Rough figures, taken from calculations and perturbed at random

[approximate HSE06] wurtzite GaN, N vacancy (remark: at or just beyond a band edge in HSE06): ε(0/-1) − E_V = 3.1 eV